Neither calculated nor measured, every value below is a machine-learned model's estimate of what the named method would find. Some random noise has been added.

In this work, the work of separation (relaxed separated slabs minus the joined interface, per unit area, with the impurity on its preferred side) for the Sc(0001)/Ta-terminated Ta₂B(001) interface after the addition of 1.10 ML of S (remark: this method has passed no lab check, and failed one on pairs that react) at the estimated r²SCAN+rVV10 level is 2.9 J/m².
For Ru(0001) on Ti-terminated PbTiO₃(100) with 8.4e14 atoms/cm² of F where the two meet (remark: not checked against measurements), we find the estimated DFT (r2SCAN) relaxed work of separation (cost per unit area of detaching the film, with the impurity on the more favourable face) to be 0.5 J/m².
Estimated hybrid DFT (HSE06) | the Nb_{Si}-Znᵢ complex in diamond cubic Si | pair binding energy for neutral defects (energy cost of separating the pair) | 3.2 eV
Entry for a lattice vacancy next to Sc in an interstitial position in Si: estimated hybrid DFT (HSE06) binding energy Eb (neutral pair from neutral constituents, positive = bound) = 2.96 eV.
Our estimated hybrid DFT (HSE06) estimate of the complex binding energy for neutral pair from neutral constituents (> 0 is attractive) for B on Si's site next to Ta on Si's site in 3C-SiC (F-43m) is 2.3 eV.
Result for Sb on C's site next to interstitial Zn in 4H-SiC (P63mc), estimated hybrid DFT (HSE06) level, binding energy (positive if they attract) (between neutral defects): about 0.3 eV.
The estimated DFT (r2SCAN) value of the segregation energy (minimum dopant energy over interface sites minus its energy within the semiconductor) for one B atom in place of a host Si atom located at the Si(110)/Rh₂Si (Co2Si type) boundary (remark: an idealized interface) is about -0.53 eV.
The estimated DFT (r2SCAN) number for the solute segregation energy (energy with the dopant at its preferred interface site less that with it in the semiconductor) of Ge at a site normally held by Si in the interfacial region of Au₂Ga/Si(001) (remark: an idealized interface) is -0.3 eV.
